Approximate values: calculated results with some random noise added.

In approximate PBE0, the ε(0/−1) − E_v associated with Sn on Hf's site next to Y on Hf's site in monoclinic HfO2 (P21/c) is about 1.04 eV.
Question: For B substituting for Si in atomic plane 3 of the interface between amorphous Ti0.50(Si,Ge)0.50 and Si0.5Ge0.5 (site 1, coordinated by 2 Ge and 2 Si, sample 1), what is the change in electron Schottky barrier height in approximate r2SCAN (VASP, relaxed)? Answer: about 0.59 eV.
For reference, the approximate HSE ΔE_m for migration in the (0 0 1) plane for diffusion of Se-site O via Se vacancies in WSe2 (tungsten(IV) selenide) (P63/mmc, #194, bulk 2H, q = 0) is about 3.54 eV.
The approximate HSE metastable E_c − ε(+6/+5) for a H–C defect pair (H_i–C_O) in HfO2 (hafnium dioxide) (Pca21, #29) (remark: C_O–H_i(+5) may not be converged) is about 4.6 eV.
For reference, the approximate HSE metastable E_c − ε(+2/+1) for a H–Hf defect pair (H_i–Hf_Al) in theta-aluminium oxide is 1.69 eV.
Within the approximate HSE approximation, the pairing energy for Fermi energy at the conduction band edge (> 0 is attractive) for Al on Si's site next to Sc on Si's site in 4H-SiC (P63mc) takes the value about -0.5 eV.
If you need the E_m (3D, upper bound) for interstitial Mn (Mn_i) diffusion in GeO2 (germanium oxide) (P3121, #152, α-quartz, q = +2, unpaired electrons: 5), approximate r²SCAN gives 1.5 eV.
With approximate r2SCAN with HSE06 band edges, the Schottky barrier Φ_p for ZrC on AlGaN2 (000-1) (remark: this method failed its lab check) is 3.99 eV.
According to approximate r2SCAN (Ansatz, on VASP's structure, k points: 4, spin orbit: False), the change in electron Schottky barrier height for As for Si in plane 3 (site 2, with 2 Ge and 2 Si as neighbours) at a contact of amorphous Ti0.50(Si,Ge)0.50 on Si0.5Ge0.5, sample 12 equals about -0.85 eV.
At the approximate HSE level, the migration barrier in all three dimensions for Pd migration by the interstitial mechanism in SiC (F-43m, 3C, charge +1, unpaired electrons: 1) is about 1.19 eV.
For the change in electron Schottky barrier height of Se for Si in plane 3 (site 1, with 1 Ge and 3 Si as neighbours) at a contact of amorphous Ti0.33(Si,Ge)0.67 on Si0.5Ge0.5, sample 3, approximate r2SCAN (VASP, relaxed) yields about -0.4 eV.
